Compound & Space group & System & Functional & Remark & Result \\
\hline
NaMnF6 & Pnma & - & ML-HSE06 & - & high-frequency dielectric constant ε$_{∞}$ 2.45 \\
Sc$_{2}$Ga$_{7}$Rh$_{5}$Au$_{6}$ & P4/mmm & - & ML-r2SCAN & - & intraband plasma frequency 4.14 eV \\
AgCdGaRe3 & Cm & - & ML-r2SCAN+rVV10 & without LO-TO splitting & highest optical phonon frequency at Γ 290 cm^-1 \\
Th2Fe9Si2C3 & Pnma & C and Fe on each other's sites, charge: 0 & ML-r2SCAN & - & swap energy ΔE$_{swap}$ for two nearby atoms 3.24 eV \\
monolayer HfSe2 on TiN(100) & - & - & ML-r2SCAN+rVV10 with HSE06 band edges & this method failed a lab check & electron barrier height 0.14 eV \\
amorphous aluminum silicon lanthanum oxynitride (Al$_{0.49}$Si$_{0.42}$La$_{0.09}$O$_{1.12}$N$_{0.393}$) & - & - & an ML model of a learned potential & - & ρ 3.23 g cm⁻³ \\
FeTi$_{3}$TaO$_{10}$ & Imma & tantalum monovacancy (V$_{Ta}$), in the growth that favours it most & ML-r2SCAN with HSE06 band edges & further charges may be stable & formation energy with the Fermi level at midgap 4.90 eV \\
Sr5Al6O14 & C2/m & temperature: 300 & ML-r2SCAN & - & κ$_{L}$ (avg., isotopically pure, 300 K, r2SCAN-BTE) 2.62 W/m-K \\